Estimated by a model fitted to DFT

| Compound | Symmetry | Case | Method | Remark | Result |
|---|---|---|---|---|---|
| germanium | - | K_Ge bound to a nearest-neighbour Ge vacancy carrying total charge +1 | estimated r2SCAN | - | long-range migration barrier 1.93 eV |
| GaSb | F-43m | interstitial palladium diffusion, zinc-blende, charge +1 | ML-predicted r2SCAN | - | energy barrier for diffusion (excluding formation) 0.2 eV |
| bixbyite Y2O3 | - | C on Y's site next to a vacancy of O | ML-predicted HSE06 | shallow levels aren't counted | transition level above valence band (-1/-2) 4.42 eV |
| wurtzite AlN | - | complex of a N interstitial and a Ni_i interstitial | surrogate HSE06 | - | binding energy in the neutral charge state 1.47 eV |
| theta-Al2O3 | - | nearest-neighbour configuration of W on the Al sublattice and one Si atom in place of a host Al atom | surrogate HSE06 | shallow levels aren't counted | charge transition level (+3/+2) below the conduction band minimum 4.24 eV |
| rutile SnO2 | - | complex of B at a Sn site and a Lu atom occupying a Sn site | estimated HSE06 | - | charge-neutral pair binding energy 1.43 eV |
| HfSiO4 | I41/amd | extra Hf atom between lattice sites directly beside interstitial Cl | ML-predicted HSE06 | - | pair binding energy at total charge +5 -1.05 eV |
| wurtzite GaN | - | Mn atom occupying a Ga site next to a Re_Ga substitution | estimated HSE06 | - | stabilization energy of the pair in Mn_Ga(0) + Re_Ga(+2) → Mn_Ga–Re_Ga(+2) 0.72 eV |
| 4H-SiC | - | single S atom replacing C in the first coordination shell of the As-on-Si substitution | surrogate HSE06 | - | binding energy with pair and constituents neutral 1.05 eV |
| α-quartz SiO2 | - | single Be interstitial and the C-on-O substitution on neighbouring sites | surrogate HSE06 | shallow levels aren't counted | transition level below conduction band (0/-1) 0.86 eV |
| monoclinic ZrO2 | P21/c | one Be atom in place of a host Zr atom and one Mn atom in place of a host Zr atom on neighbouring sites | ML-HSE06 | - | binding energy associated with Be_Zr(-1) + Mn_Zr(0) → Be_Zr–Mn_Zr(-1) 0.8 eV |
| elemental silicon-I | - | vanadium in an interstitial position adjacent to a substitutional selenium atom | ML-hybrid DFT (HSE06) | shallow levels aren't counted | ε(2+/+) − E_v 0.12 eV |